Q: What does ML-r²SCAN with HSE06 band edges give for an yttrium-on-silicon substitution in SrCaSi [Pnma] (remark: further charges may be stable)?
A: The E(0/-1) - E<sub>VBM</sub> is 0.77 eV.

Task: estimate the ML-hybrid DFT (HSE06) result for Nb vacancy in NaNbO3 [Cmcm] (remark: further charges may be stable).
Answer: E(0/-1) - E<sub>VBM</sub> 1.54 eV

Task: estimate the ML-r²SCAN+rVV10 with HSE06 band edges result for a scandium-site vacancy in YSc<sub>2</sub>In<sub>3</sub>S<sub>6</sub> [C2/m] (remark: further charges may be stable).
Answer: E(0/-1) - E<sub>VBM</sub> 0.00 eV

Q: What does ML-r²SCAN+rVV10 with HSE06 band edges give for a selenium-site vacancy in Zn<sub>2</sub>SiSe<sub>4</sub> [I-4] (remark: further charges may be stable)?
A: The E(0/-1) - E<sub>VBM</sub> is 2.12 eV.

Q: What does ML-r²SCAN with HSE06 band edges give for a beryllium-on-germanium antisite in Ag<sub>2</sub>BeGeS<sub>4</sub> [I-4] (remark: further charges may be stable)?
A: The E(0/-1) - E<sub>VBM</sub> is 0.63 eV.

Task: estimate the ML-r²SCAN+rVV10 with HSE06 band edges result for a nitrogen-on-tellurium substitution in NaDyTe<sub>2</sub> [R-3m] (remark: further charges may be stable; 4f levels left out).
Answer: E(0/-1) - E<sub>VBM</sub> 0.06 eV

Task: estimate the ML-r²SCAN with HSE06 band edges result for a cadmium-on-copper substitution in cuprite cuprous oxide (remark: further charges may be stable).
Answer: E(0/-1) - E<sub>VBM</sub> 1.75 eV

Q: What does ML-hybrid DFT (HSE06) give for a germanium-on-phosphorus substitution in CdSnSbP [Cc] (remark: further charges may be stable)?
A: The E(0/-1) - E<sub>VBM</sub> is 0.05 eV.

Task: estimate the ML-hybrid DFT (HSE06) result for an oxygen-on-chlorine substitution in RbAgCaCl<sub>4</sub> [P2<sub>1</sub>/m] (remark: further charges may be stable).
Answer: E(0/-1) - E<sub>VBM</sub> 1.58 eV

Task: estimate the ML-r²SCAN+rVV10 with HSE06 band edges result for S on As's site in As2S5 [C2/c] (remark: further charges may be stable).
Answer: E(0/-1) - E<sub>VBM</sub> 0.96 eV

Task: estimate the ML-DD-RSH-CAM result for a tellurium-on-arsenic substitution in RaSr<sub>3</sub>Ca<sub>4</sub>Mg<sub>4</sub>As<sub>8</sub> [P-1] (remark: further charges may be stable).
Answer: E(0/-1) - E<sub>VBM</sub> 1.99 eV

Task: estimate the ML-hybrid DFT (HSE06) result for a native hydrogen interstitial in C<sub>5</sub>H<sub>8</sub>N<sub>2</sub> [P2<sub>1</sub>/c] (remark: further charges may be stable).
Answer: E(0/-1) - E<sub>VBM</sub> 3.20 eV

Q: What does ML-hybrid DFT (HSE06) give for an arsenic-on-oxygen substitution in Gd<sub>3</sub>Co<sub>5</sub>O<sub>12</sub> [Ia-3d] (remark: further charges may be stable)?
A: The E(0/-1) - E<sub>VBM</sub> is 2.52 eV.

Q: What does ML-hybrid DFT (HSE06) give for a phosphorus-on-silicon substitution in Ag<sub>2</sub>BeSiSe<sub>4</sub> [I-4] (remark: further charges may be stable)?
A: The E(0/-1) - E<sub>VBM</sub> is 1.80 eV.

Q: What does ML-r²SCAN+rVV10 with HSE06 band edges give for a tellurium-on-iodine substitution in BrI [I4<sub>1</sub>/amd] (remark: further charges may be stable)?
A: The E(0/-1) - E<sub>VBM</sub> is 1.00 eV.

Q: What does ML-r²SCAN with HSE06 band edges give for a sulfur-on-fluorine substitution in cuspidine (Ca<sub>4</sub>Si<sub>2</sub>O<sub>7</sub>F<sub>2</sub>) (remark: further charges may be stable)?
A: The E(0/-1) - E<sub>VBM</sub> is 2.24 eV.